* CsNdCuS3 (space group Cmcm), (131) facet: ML-DFT (r2SCAN) E_vac − E_F 4.59 eV
* La3Mo2O10 (space group P1): ML-r2SCAN+U m_h* 13.6 m_e
* Ti2CuZn8 (space group C2/m): ML-DFT (r2SCAN) heat of formation -0.13 eV atom⁻¹
* CaHfO3/SrZrO3 heterostructure, pseudomorphic on PbSnO3(001): an ML model of a dielectric-dependent hybrid + spin-orbit coupling (remark: this method failed a lab check) E_v(CaHfO3) - E_v(SrZrO3) 0.10 eV
* gaspéite (nickel carbonate), vacancy-mediated O self-diffusion, ion charge: -2, path: the easiest: ML-HSE06 on a learned potential's paths migration energy barrier 1.38 eV
* film of amorphous La0.7Si0.3O1.65 on GaAs: ML-r2SCAN with hybrid band edges (remark: a learned potential made the glass; this method failed a lab check) conduction band offset (La0.7Si0.3O1.65 minus GaAs) 2.48 eV
* Tl6ZnS4 (space group P63mc), (10-10) facet, from the bulk band edges: ML-hybrid DFT (HSE06) ionisation energy 4.40 eV
* amorphous Si60Ge11Se18Te11: ML-r2SCAN with HSE06's shift (remark: a learned potential made the glass; this method failed a lab check) predicted Tauc gap 1.12 eV
* glassy strontium silicon oxynitride (Si/(Sr+Si) = 0.3, N/(N+O) = 0.35): ML-DFT (r2SCAN) (remark: a learned potential made the glass) formation energy per atom -2.30 eV atom⁻¹
* MgZr(AsO4)2 (space group I-4m2): ML-hybrid DFT (HSE06) optical permittivity ε_opt 3.46
* Y4SeS3F4 (space group Ama2): ML-DFT (r2SCAN) m_h* 0.89 m_e
* glassy S0.48Mn0.27Se0.25: ML-r2SCAN+rVV10 (remark: a learned potential made the glass) ρ 3.77 g/cm^3
* zinc metatitanate (space group R-3): ML-GW (G0W0 from r2SCAN) predicted energy band gap 5.05 eV
* CaSnO3/YScO3 heterostructure, pseudomorphic on K0.5Na0.5Nb0.5Sb0.5O3(001): an ML model of a dielectric-dependent hybrid + spin-orbit coupling (remark: this method failed a lab check) E_c(YScO3) - E_c(CaSnO3) 2.55 eV
* NaBiSe2 (space group R-3m), (0001) surface: ML-r2SCAN+rVV10 ionisation energy 3.70 eV
* Ba4LuPt3O12 (space group C2/m): ML-hybrid DFT (HSE06) predicted energy band gap 0.00 eV
* Mn2TiN2 (space group C2/m), (010) facet: ML-DFT (r2SCAN) hydrogen adsorption energy calculated with the r²SCAN functional -0.19 eV
* Zr4Al4Mo (space group Cmmm): ML-DFT (r2SCAN) heat of formation -0.38 eV atom⁻¹
* lithium orthothiosilicate (space group C2): ML-DFT (r2SCAN) m_h* 1.53 m_e
* Ca2AgZn (space group P4/mmm), (111) facet: ML-DFT (r2SCAN) surface energy σ 0.70 J m-2
* AlAs0.125Sb0.875/InAs0.5P0.5 on InAs(110): ML-HSE06 + spin-orbit coupling (remark: this method failed a lab check) E_c(InAs0.5P0.5) - E_c(AlAs0.125Sb0.875) -1.20 eV
* Hf2V4Ni2O11 (space group P41): ML-r2SCAN+U shear modulus μ 73 GPa
* Ag2AuGaTe4 (space group I-42m): ML-r2SCAN+rVV10 shear modulus μ 8.3 GPa
* amorphous W73As16Zn11 oxide: ML-r2SCAN+rVV10 (remark: a learned potential made the glass) formation energy per atom -2.10 eV atom⁻¹